Y2La7OsAu8Sn9 (Imm2) by ML-GGA-PBEsol → formation enthalpy -0.8 eV/atom
Li$_{6}$Be$_{5}$W$_{11}$N$_{22}$ (P3m1, #156) by ML-r2SCAN+rVV10 → formation enthalpy -0.9 eV/atom
Ti4InBiN2 (P-6m2) by ML-r2SCAN meta-GGA → formation enthalpy -1.1 eV/atom
TiVIn (Cmcm, #63) by ML-r2SCAN meta-GGA → formation enthalpy -0.1 eV/atom
Ag$_{3}$In$_{2}$(PO$_{4}$)$_{3}$ (Ia-3d, #230) by ML-HSE06 hybrid DFT → formation enthalpy -1.7 eV/atom
TlUCl$_{4}$ (C2/c, #15) by ML-r2SCAN+U → formation enthalpy -1.9 eV/atom
ReHBrCl$_{6}$ (Pmm2, #25) by ML-r2SCAN+rVV10 → formation enthalpy -0.7 eV/atom
SrLaTi$_{3}$Ge$_{5}$ (P4/mmm, #123) by ML-r2SCAN meta-GGA → formation enthalpy -0.7 eV/atom